Crystal; Symmetry; Theory; Absorption cross section per unit volume of a small sphere in water from 400 to 700 nm [μm²/μm³]
monoclinic Ti3Pd5P4; #6; ML-r2SCAN; 13.4
Ti2ZnIn; Fm-3m; ML-r2SCAN; 15.0
orthorhombic Hf3Sc3Mn4Nb4Ni12; #51; ML-r2SCAN; 13.1
monoclinic Y6Sn3P2Te; #12; ML-r2SCAN; 15.4
CoAu2Ga2; P21/m; ML-r2SCAN; 13.0
orthorhombic Y8Mn2ZnB10Ru; #71; ML-r2SCAN; 15.0
tetragonal Hf2RhIn; #123; ML-r2SCAN; 13.3
orthorhombic PtAgPd4; #65; ML-r2SCAN; 16.3
BiRuZnHf; F-43m; ML-r2SCAN; 10.7
hexagonal SnBe6Al6; #191; ML-r2SCAN; 5.09
tetragonal MnPt9Zn2; #123; ML-r2SCAN; 13.0
orthorhombic Pt2Sc5Al; #55; ML-r2SCAN; 20.5